Learned estimates of DFT results for real and hypothetical materials (not calculations):

ML-r2SCAN+rVV10 with HSE06 band edges predicts that arsenene monolayer in contact with Cu(110) (remark: this method failed a lab check) has an electron Schottky barrier of 0.64 eV.

ML-r²SCAN gives rhombohedral HfPt18ScTi4 (space group R3) a plasma energy of 2.16 eV.